Calculated results with some random noise added

* m-HfO<sub>2</sub>, N<sub>O</sub>–Si<sub>Hf</sub> center: approximate hybrid DFT (HSE06) transition level above valence band (+3/+2) 2.25 eV
* alpha-Al<sub>2</sub>O<sub>3</sub> in R-3c, rhombohedral, Zn<sub>Al</sub>–Cu<sub>i</sub> center: approximate hybrid DFT (HSE06) (remark: the host may rearrange around Zn_Al–Cu_i(-2); Zn_Al–Cu_i can rearrange into a lower defect) transition level below conduction band (0/-2) 0.56 eV
* baddeleyite (O<sub>2</sub>Zr), La<sub>Zr</sub>–N<sub>O</sub> center: approximate hybrid DFT (HSE06) binding energy (positive if they attract) (La_Zr(-1) + N_O(+1) → La_Zr–N_O(0)) 0.69 eV
* 4H-SiC in P63mc, C on Si's site next to Ge on Si's site: approximate hybrid DFT (HSE06) binding energy (positive if they attract) (C_Si(0) + Ge_Si(0) → C_Si–Ge_Si(0)) 0.12 eV
* alpha-quartz SiO2 in P3221, P on Si's site next to Zr on Si's site: approximate hybrid DFT (HSE06) (remark: the host may rearrange around P_Si–Zr_Si(-1)) binding energy (positive if they attract) (Fermi level at the conduction band's bottom) 1.16 eV